Estimated by a model fitted to DFT

{"formula": "tetragonal TiSb2(110) on top of orthorhombic Mg2SiO4(100)", "xc": "estimated r2SCAN+rVV10", "remark": "this method failed a lab check: work of separation", "work of separation W_sep [J m-2]": 0.84}
{"formula": "P21/c Pd7Se2(001) on Pbcn Rh2O3(100)", "xc": "estimated r2SCAN+rVV10", "remark": "this method failed a lab check: work of separation", "work of separation W_sep [J m-2]": 1.84}
{"formula": "L12 HfIr3(110) on top of tetragonal NbP(001)", "xc": "estimated r2SCAN+rVV10", "work of separation W_sep [J m-2]": 5.24}
{"formula": "tetragonal MoO2(001) on top of rhombohedral MgCN2(01-12)", "xc": "estimated r2SCAN+rVV10", "remark": "this method failed a lab check: work of separation", "work of separation W_sep [J m-2]": 1.05}
{"formula": "orthorhombic BaPd(010) on top of hexagonal Ru(10-10)", "xc": "estimated r2SCAN+rVV10", "work of separation W_sep [J m-2]": 2.36}
{"formula": "cubic Ir(111) on top of rhombohedral MgCN2(11-20)", "xc": "estimated r2SCAN+rVV10", "remark": "this method failed a lab check: work of separation", "work of separation W_sep [J m-2]": 1.21}
{"formula": "Cmce KO(010) on F-43m GaN(110)", "xc": "estimated r2SCAN+rVV10", "work of separation W_sep [J m-2]": 0.79}
{"formula": "delafossite PtCoO2(01-12) on top of cubic AlAs(110)", "xc": "estimated r2SCAN+rVV10", "remark": "this method failed a lab check: work of separation", "work of separation W_sep [J m-2]": 1.27}
{"formula": "B2 VTc(111) on top of tetragonal HfO2(100)", "xc": "estimated r2SCAN+rVV10", "remark": "this method failed a lab check: work of separation", "work of separation W_sep [J m-2]": 2.59}
{"formula": "orthorhombic NiSi(111) on top of cubic RbH(110)", "xc": "estimated r2SCAN+rVV10", "remark": "this method failed a lab check: work of separation", "work of separation W_sep [J m-2]": 1.6}
{"formula": "P-6m2 WN(0001) on R-3c AlF3(0001)", "xc": "estimated r2SCAN+rVV10", "remark": "this method failed a lab check: work of separation", "work of separation W_sep [J m-2]": 1.19}
{"formula": "cubic LaPd3(100) on top of rhombohedral RbTmS2(0001)", "xc": "estimated r2SCAN+rVV10", "remark": "this method failed a lab check: work of separation", "work of separation W_sep [J m-2]": 0.47}
{"formula": "cubic ZrRh3(110) on top of rhombohedral PdCoO2(01-12)", "xc": "estimated r2SCAN+rVV10", "work of separation W_sep [J m-2]": 2.9}
{"formula": "I4/mcm Ta2B(001) on Fd-3m SrPd2(110)", "xc": "estimated r2SCAN+rVV10", "work of separation W_sep [J m-2]": 3.53}
{"formula": "hexagonal Nb3Se4(10-10) on top of cubic NaCl(110)", "xc": "estimated r2SCAN+rVV10", "remark": "this method failed a lab check: work of separation", "work of separation W_sep [J m-2]": 0.6}
{"formula": "Pm-3m LaSn3(100) on P4/mmm TiAlN2(001) [rock salt (100)]", "xc": "estimated r2SCAN+rVV10", "work of separation W_sep [J m-2]": 1.56}
{"formula": "hexagonal WC(11-20) on top of hexagonal Sm(0001)", "xc": "estimated r2SCAN+rVV10", "work of separation W_sep [J m-2]": 3.62}
{"formula": "hcp Os(0001) on top of rhombohedral BaSnF6(11-20)", "xc": "estimated r2SCAN+rVV10", "remark": "this method failed a lab check: work of separation", "work of separation W_sep [J m-2]": 0.55}
{"formula": "I4/mmm Mn3Ga(001) on Fm-3m KF(100)", "xc": "estimated r2SCAN+rVV10", "remark": "this method failed a lab check: work of separation", "work of separation W_sep [J m-2]": 0.49}
{"formula": "interface between Ca(001) and fluorite-structured SrF2(110)", "xc": "estimated r2SCAN+rVV10", "remark": "this method failed a lab check: a work of adhesion's change between two substrates", "work of separation W_sep [J m-2]": 0.51}
{"formula": "interface between K(110) and Hf-terminated orthorhombic perovskite-structured SrHfO3(010)", "xc": "estimated r2SCAN+rVV10", "remark": "this method failed a lab check: a work of adhesion's change between two substrates", "work of separation W_sep [J m-2]": 0.7}
{"formula": "orthorhombic Co2Si(001) on top of orthorhombic Li2PdO2(001)", "xc": "estimated r2SCAN+rVV10", "remark": "this method failed a lab check: work of separation", "work of separation W_sep [J m-2]": 1.51}
{"formula": "rhombohedral Bi(0001) on top of olivine-type BeAl2O4(100)", "xc": "estimated r2SCAN+rVV10", "remark": "this method failed a lab check: work of separation", "work of separation W_sep [J m-2]": 0.64}
{"formula": "trigonal Ti3O(0001) on top of cubic TiRu(100)", "xc": "estimated r2SCAN+rVV10", "work of separation W_sep [J m-2]": 5.57}
{"formula": "cubic TiW(110) [bcc (110)] on top of cubic CdF2(110)", "xc": "estimated r2SCAN+rVV10", "remark": "this method failed a lab check: work of separation", "work of separation W_sep [J m-2]": 2.5}
{"formula": "Pmmn Cu3Sn(001) on F-43m GaN(100)", "xc": "estimated r2SCAN+rVV10", "remark": "this method failed a lab check: work of separation", "work of separation W_sep [J m-2]": 2.59}
{"formula": "CsCl-type LiTl(100) on top of cubic TiN(100)", "xc": "estimated r2SCAN+rVV10", "work of separation W_sep [J m-2]": 1.26}
{"formula": "trigonal Ta2C(10-10) on top of tetragonal W5Si3(100)", "xc": "estimated r2SCAN+rVV10", "work of separation W_sep [J m-2]": 4.09}
{"formula": "R32 Ni3S2(10-11) on P63/mmc PdTe(10-10)", "xc": "estimated r2SCAN+rVV10", "work of separation W_sep [J m-2]": 0.78}
{"formula": "orthorhombic TiGe2(111) on top of rhombohedral Ni3C(11-23)", "xc": "estimated r2SCAN+rVV10", "work of separation W_sep [J m-2]": 3.45}
{"formula": "P4/mmm FePt(001) on I4/mmm Ba2ZnN2(101)", "xc": "estimated r2SCAN+rVV10", "remark": "this method failed a lab check: work of separation", "work of separation W_sep [J m-2]": 0.59}
{"formula": "interface between Ga(010) and shcherbinaite-structured V2O5(001)", "xc": "estimated r2SCAN+rVV10", "remark": "this method failed a lab check: a work of adhesion's change between two substrates", "work of separation W_sep [J m-2]": 0.99}